Machine-learning estimates, not calculations

## P63/mmc V2AlC(0001) on I-42m Cu2ZnGeS4(110)
ML-estimated r²SCAN+rVV10 results
remark: this method failed a lab check: work of separation
work of separation (WoS): 2.1 J/m^2

## 6H SiC(0001)B/P-3m1 MgCl2(0001) interface
ML-estimated r²SCAN+rVV10 results
work of separation (WoS): 0.25 J/m^2

## P4/mmm TiAl(101) on Fm-3m YSb(100)
ML-estimated r²SCAN+rVV10 results
work of separation (WoS): 1.73 J/m^2

## Ibam Ti6Ge5(011) on Cmc21 Ag5SbS4(010)
ML-estimated r²SCAN+rVV10 results
remark: this method failed a lab check: work of separation
work of separation (WoS): 2.43 J/m^2

## Fm-3m HoS(100)/Cmcm HfGe2(001) interface
ML-estimated r²SCAN+rVV10 results
work of separation (WoS): 1.46 J/m^2

## P63/mmc NiSb(10-11)/P21/c As2S3(010) interface
ML-estimated r²SCAN+rVV10 results
remark: this method failed a lab check: work of separation
work of separation (WoS): 1.03 J/m^2

## F-43m TiNiSn(110) on Pnma Sr3GeO(100)
ML-estimated r²SCAN+rVV10 results
work of separation (WoS): 1.52 J/m^2

## Pm-3m HoHg(100)/Pm-3n W(110) interface
ML-estimated r²SCAN+rVV10 results
work of separation (WoS): 3.74 J/m^2

## Pbca PdS2(001)/F-43m ZnS(110) interface
ML-estimated r²SCAN+rVV10 results
work of separation (WoS): 0.31 J/m^2

## Pm-3m MgAu(111)/Fd-3m Si(100) interface
ML-estimated r²SCAN+rVV10 results
remark: this method failed a lab check: work of separation
work of separation (WoS): 2.21 J/m^2

## P6/mmm LaGa2(10-12)/I-42d MgGeAs2(001) interface
ML-estimated r²SCAN+rVV10 results
remark: this method failed a lab check: work of separation
work of separation (WoS): 2.06 J/m^2

## Pnma Pt2Ge3(100) on Fd-3m Ge(111)
ML-estimated r²SCAN+rVV10 results
remark: this method failed a lab check: work of separation
work of separation (WoS): 2.11 J/m^2

## Pm-3m PrB6(111)/Pm-3m HfRu(111) interface
ML-estimated r²SCAN+rVV10 results
work of separation (WoS): 3.42 J/m^2

## P-6m2 NbN(10-10)/C2/m CuNbO3(110) interface
ML-estimated r²SCAN+rVV10 results
remark: this method failed a lab check: work of separation
work of separation (WoS): 1.59 J/m^2

## Pm-3m MgAg(110)/Fm-3m Ag(110) interface
ML-estimated r²SCAN+rVV10 results
work of separation (WoS): 2.03 J/m^2

## Pnnm InS(101) on Fddd Ag2SeO4(001)
ML-estimated r²SCAN+rVV10 results
work of separation (WoS): 0.97 J/m^2

## P213 RhSi(100)/P63/mmc Ru(0001) interface
ML-estimated r²SCAN+rVV10 results
work of separation (WoS): 4.12 J/m^2

## P63/mmc NiAs(10-10)/I4/mcm Ta5Ge3(110) interface
ML-estimated r²SCAN+rVV10 results
work of separation (WoS): 3.23 J/m^2

## Im-3m Nb(111)/P6/mmm ThNi2(10-10) interface
ML-estimated r²SCAN+rVV10 results
work of separation (WoS): 5.01 J/m^2

## P42/mnm IrO2(100) on C2/c SrAl4O7(001)
ML-estimated r²SCAN+rVV10 results
remark: this method failed a lab check: work of separation
work of separation (WoS): 2.25 J/m^2

## C2/m TaAs2(10-1)/Cmcm TlI(001) interface
ML-estimated r²SCAN+rVV10 results
remark: this method failed a lab check: work of separation
work of separation (WoS): 0.44 J/m^2

## P63/mmc Mg(0001)/Pm-3m ThRh3(111) interface
ML-estimated r²SCAN+rVV10 results
work of separation (WoS): 2.65 J/m^2

## I-42m Zr3GeO8(103)/P-31m CaSb2O6(11-20) interface
ML-estimated r²SCAN+rVV10 results
work of separation (WoS): 2.23 J/m^2

## Fm-3m VN(100)/Cmcm InBr(010) interface
ML-estimated r²SCAN+rVV10 results
remark: this method failed a lab check: work of separation
work of separation (WoS): 0.49 J/m^2